AsP3S8 (P-6) was studied in ML-r²SCAN, where its average electron effective mass equals 1.89 m_e.

Cs2NaSbI6 (Fm-3m) was studied in ML-r²SCAN+rVV10, where its average electron effective mass equals 0.38 m_e.

AcLuZr2ScGaO10 (P-1) was studied in ML-r²SCAN, where its average electron effective mass equals 1.23 m_e.

CsRb2Ca2Br7 (I4/mmm) was studied in ML-r²SCAN+rVV10, where its average electron effective mass equals 0.39 m_e.

NaCaVO4 (Cmcm) was studied in ML-r²SCAN, where its average electron effective mass equals 3.3 m_e.

Within ML-r²SCAN, SmYZn2P2O2 (P21/c) is found to have an average electron effective mass of 0.64 m_e.

Tl4BiF7 (C2/m) was studied in ML-r²SCAN+rVV10, where its average electron effective mass equals 0.71 m_e.

Within ML-r²SCAN, NaPtAsS2 (Cmc21) is found to have an average electron effective mass of 0.42 m_e.

Within ML-r²SCAN+rVV10, Zr2TeSeO2 (C2) is found to have an average electron effective mass of 1.07 m_e.

Within ML-r²SCAN+rVV10, CsLi2TlTiO4 (Pbam) is found to have an average electron effective mass of 1.29 m_e.

Within ML-HSE06 with spin-orbit coupling where it matters, over all directions, RbLi2Ga3Se3S3 (I212121) is found to have an average electron effective mass of 0.34 m_e.

Cs2B4O5(OH)4·H2O (P-1) was studied in ML-r²SCAN, where its average electron effective mass equals 0.53 m_e.

BaSr3Mn4F22 (P-1) was studied in ML-r²SCAN+U, where its average electron effective mass equals 16.5 m_e.

Within ML-r²SCAN+U, Mg3V15P6WO54 (P-1) is found to have an average electron effective mass of 8.2 m_e.

Within ML-r²SCAN, GaSb(BO3)2 (R-3) is found to have an average electron effective mass of 1.19 m_e.

RbLiGd2O4 (Cmcm) was studied in ML-r²SCAN, where its average electron effective mass equals 0.93 m_e.